Within ML-DFT-r2SCAN, Cu5Ge4 (space group C2) is found to have an estimated electronic band gap of 0.00 eV. TeRu9Sn2 (space group P4/mmm) was studied in ML-DFT-r2SCAN, where its estimated electronic band gap equals 0.00 eV. BaAgAu2Ga (space group I-4m2) was studied in ML-DFT-r2SCAN, where its estimated electronic band gap equals 0.00 eV. Within ML-DFT-r2SCAN, CoAl2S4 (space group I-4) is found to have an estimated electronic band gap of 1.51 eV. Within ML-DFT-r2SCAN, Rb2ScH4F (space group Fddd) is found to have an estimated electronic band gap of 3.09 eV. Within ML-r2SCAN+rVV10, La3SnTe2 (space group C2/c) is found to have an estimated electronic band gap of 0.00 eV. K6Pu2FeH4I8Cl4 (space group P-4m2) was studied in ML-r2SCAN+rVV10, where its estimated electronic band gap equals 0.84 eV. Within ML-DFT-r2SCAN, LaPd2VO6 (space group Pnma) is found to have an estimated electronic band gap of 1.04 eV.